ZnCrAsF6 (space group Cc) / ML-r2SCAN+U shifted to the HSE06 gap / refractive index n (λ → ∞) 1.596
Ga₄B₆O₁₅ (space group Amm2, No. 38), at T = 300 K / ML-r2SCAN+U / median heat-carrier lifetime 14.2 ps
Al₃Ru₄Hf (space group Pmmm, No. 47) / ML-r²SCAN / dip reflectivity R_dip 32.9 %
Zn₄Pd (space group C2/c, No. 15) / ML-r²SCAN / imaginary part of the interband dielectric function at 0.75 eV 50.8
Bi₇B₃O₁₈ (space group Amm2, No. 38) / ML-r²SCAN / second-order elastic constant C13 64 GPa
ZnCeBa₂Se₅ (space group Cmc2₁, No. 36) / ML-r2SCAN+rVV10 shifted to the HSE06 gap / n_c(589 nm) 2.89
C₁₀H₁₅LiO₂S (space group P-1, No. 2) / ML-r2SCAN+rVV10 / hole density-of-states effective mass 10.3 m_0
TaCoH2S2O2 (space group Pnma) / ML-r2SCAN+U / minimum lattice thermal conductivity 0.92 W/(m·K)